Approximate values from a learned model for real and hypothetical materials:

## orthorhombic Dy$_{6}$Fe$_{6}$In$_{9}$Y$_{2}$ [Cmmm, no. 65]
ML-r2SCAN meta-GGA results
remark: 4f moments left out
Curie-Weiss temperature θ$_{CW}$: 688 K